Estimated by a model fitted to DFT

hexagonal YSF (0001)/tetragonal CuInSe2 (101) junction by ML-r2SCAN+rVV10 → work of separation per unit area 0.47 J/m2
cubic LuRh2 (100)/rhombohedral KPrO2 (10-14) junction by ML-r2SCAN+rVV10 (remark: this method failed a lab check: work of separation) → work of separation per unit area 1.3 J/m2
P63/mmc La(0001) on R-3m KLaO2(0001) by ML-r2SCAN+rVV10 (remark: this method failed a lab check: work of separation) → work of separation per unit area 0.29 J/m2
L12-ordered CuAu3 (100)/hexagonal SrAs (10-10) junction by ML-r2SCAN+rVV10 (remark: this method failed a lab check: work of separation) → work of separation per unit area 1.91 J/m2
face-centered cubic Th (110)/orthorhombic SrZrO3 (001) junction by ML-r2SCAN+rVV10 (remark: this method failed a lab check: work of separation) → work of separation per unit area 1.61 J/m2
F-43m NiMnSb(111) on P63/mmc Na3As(0001) by ML-r2SCAN+rVV10 (remark: this method failed a lab check: work of separation) → work of separation per unit area 1.07 J/m2
hexagonal NiSb (0001)/monoclinic LaNbO4 (110) junction by ML-r2SCAN+rVV10 (remark: this method failed a lab check: work of separation) → work of separation per unit area 1.27 J/m2
cubic RbCl (100)/tetragonal PbF4 (001) junction by ML-r2SCAN+rVV10 → work of separation per unit area 0.32 J/m2
trigonal SiTe2 (01-11)/TiO2 (112) [I41/amd] junction by ML-r2SCAN+rVV10 (remark: this method failed a lab check: work of separation) → work of separation per unit area 0.52 J/m2
RuAl (110)/Ca-terminated orthorhombic perovskite-type CaZrO3 (010) stack by ML-r2SCAN+rVV10 (remark: this method failed a lab check: a work of adhesion's change between two substrates) → interface separation energy 1.17 J/m2
cubic MgTe2 (110)/half-Heusler LiAlSi (110) junction by ML-r2SCAN+rVV10 → work of separation per unit area 1.02 J/m2
tetragonal ZrAl3 (101)/body-centered cubic V (100) junction by ML-r2SCAN+rVV10 → work of separation per unit area 3.65 J/m2
H-phase Ti2AlN (0001)/rhombohedral MoB2 (10-14) junction by ML-r2SCAN+rVV10 → work of separation per unit area 5.04 J/m2
hexagonal PtSb (10-10)/monoclinic SrGa4O7 (110) junction by ML-r2SCAN+rVV10 (remark: this method failed a lab check: work of separation) → work of separation per unit area 0.95 J/m2
AlB2-type ThNi2 (0001)/cubic Cs2PtCl6 (111) junction by ML-r2SCAN+rVV10 (remark: this method failed a lab check: work of separation) → work of separation per unit area 2.03 J/m2
orthorhombic CuSe2 (101)/tetragonal W2B (001) junction by ML-r2SCAN+rVV10 → work of separation per unit area 4.12 J/m2